Estimates for ideal, clean interfaces

Sr(001)–TaC(001) (rock salt type) interface | ML-estimated r2SCAN+rVV10 (remark: this method has passed no lab check, and failed one on pairs that react) | interfacial cleavage energy 1.38 J m⁻²
Pm-3m Ni3Si(111) on Fm-3m YSe(100) | ML-estimated r2SCAN+rVV10 | work of separation (WoS) 2.26 J m⁻²
Pbca HfO2(011)/F-43m BN(110) stack | ML-estimated r2SCAN+rVV10 | work of separation (WoS) 1.29 J m⁻²
P6_3/mmc Ru2B3(10-10)/Pm-3m Na3OCl(110) stack | ML-estimated r2SCAN+rVV10 (remark: this method failed a lab check: work of separation) | work of separation (WoS) 0.89 J m⁻²
Pnma Pt2Ge3(100)/I4_1/a BaAu2O4(100) stack | ML-estimated r2SCAN+rVV10 (remark: this method failed a lab check: work of separation) | work of separation (WoS) 2.82 J m⁻²
R-3m Bi3Se4(0001)/Pm-3m TbHg(111) stack | ML-estimated r2SCAN+rVV10 | work of separation (WoS) 2.81 J m⁻²
I-42d MgGeP2(001)/P4/nmm BaZrN2(001) stack | ML-estimated r2SCAN+rVV10 | work of separation (WoS) 1.55 J m⁻²
F-43m AlSb(110)/I-42d CdSnAs2(101) stack | ML-estimated r2SCAN+rVV10 | work of separation (WoS) 0.84 J m⁻²
La(001)–TaN-ended Ta2N(11−21) (ε-Fe2N type) interface | ML-estimated r2SCAN+rVV10 (remark: this method has passed no lab check, and failed one on pairs that react) | interfacial cleavage energy 2.52 J m⁻²
Fm-3m LuS(100)/Pnma PdSi(101) stack | ML-estimated r2SCAN+rVV10 | work of separation (WoS) 1.89 J m⁻²
I-4 ZnGa2Se4(100)/I-42d ZnGeP2(100) stack | ML-estimated r2SCAN+rVV10 | work of separation (WoS) 1.51 J m⁻²
I4_1/amd TbVO4(100)/R3m InSe(0001) stack | ML-estimated r2SCAN+rVV10 | work of separation (WoS) 0.28 J m⁻²
Fm-3m La(111)/Fm-3m HfO2(111) stack | ML-estimated r2SCAN+rVV10 (remark: this method failed a lab check: work of separation) | work of separation (WoS) 1.65 J m⁻²
F-43m VFeSb(110)/P2_13 ZrOS(110) stack | ML-estimated r2SCAN+rVV10 | work of separation (WoS) 2.1 J m⁻²
P4_2/mnm TiO2(110)/Pnnm RuAs2(101) stack | ML-estimated r2SCAN+rVV10 | work of separation (WoS) 0.98 J m⁻²
Pnma Ni2Si(101)/P6_3/m Si3N4(10-10) stack | ML-estimated r2SCAN+rVV10 (remark: this method failed a lab check: work of separation) | work of separation (WoS) 2.76 J m⁻²
R-3m CuRhO2(10-14)/F-43m DyNiSb(110) stack | ML-estimated r2SCAN+rVV10 | work of separation (WoS) 2.59 J m⁻²
Fm-3m Ir(110) on R-3m AgInO2(01-12) | ML-estimated r2SCAN+rVV10 (remark: this method failed a lab check: work of separation) | work of separation (WoS) 2.03 J m⁻²
C2/m Pt3Si(110)/R3m MoS2(0001) stack | ML-estimated r2SCAN+rVV10 (remark: this method failed a lab check: work of separation) | work of separation (WoS) 1.3 J m⁻²
Fm-3m Rb2Se(111) on P-3m1 HfSe2(0001) | ML-estimated r2SCAN+rVV10 | work of separation (WoS) 0.24 J m⁻²
Pm-3m CoGa(110)/Pm-3m NdHg(110) stack | ML-estimated r2SCAN+rVV10 | work of separation (WoS) 2.38 J m⁻²
Ba(110)–ZrN(001) (rock salt type) interface | ML-estimated r2SCAN+rVV10 (remark: this method has passed no lab check, and failed one on pairs that react) | interfacial cleavage energy 0.98 J m⁻²
R-3m Y2C(0001)/P6_3/mmc Lu(10-11) stack | ML-estimated r2SCAN+rVV10 | work of separation (WoS) 2.09 J m⁻²
Pm-3m HoHg(110)/C222_1 Y3TaO7(100) stack | ML-estimated r2SCAN+rVV10 (remark: this method failed a lab check: work of separation) | work of separation (WoS) 1.92 J m⁻²
P63/mmc Ti2AlC(0001) on C2/m Nb6C5(11-1) | ML-estimated r2SCAN+rVV10 | work of separation (WoS) 4.04 J m⁻²
Pm-3m NiAl(110)/P2_1/c Ca3WO6(10-1) stack | ML-estimated r2SCAN+rVV10 (remark: this method failed a lab check: work of separation) | work of separation (WoS) 1.44 J m⁻²
P63/mmc Ti(0001) on Fd-3m TiW(111) [bcc (111)] | ML-estimated r2SCAN+rVV10 | work of separation (WoS) 5.08 J m⁻²
P6_3/mmc Be(0001)/F-43m BAs(111)B stack | ML-estimated r2SCAN+rVV10 (remark: this method failed a lab check: work of separation) | work of separation (WoS) 1.76 J m⁻²
Pm-3m TbMg(100)/P6_3/mcm Ta5N6(0001) stack | ML-estimated r2SCAN+rVV10 | work of separation (WoS) 3.04 J m⁻²
Os(0001)–IrO2(101) (rutile type) interface | ML-estimated r2SCAN+rVV10 (remark: this method has passed no lab check, and failed one on pairs that react) | interfacial cleavage energy 3.39 J m⁻²
Hf(0001) on MgWO4(010) (wolframite structure) | ML-estimated r2SCAN+rVV10 (remark: this method failed a lab check: a work of adhesion's change between two substrates) | interfacial cleavage energy 2.32 J m⁻²
Fm-3m Ni(100)/I4/mcm BaTe2(112) stack | ML-estimated r2SCAN+rVV10 (remark: this method failed a lab check: work of separation) | work of separation (WoS) 1.78 J m⁻²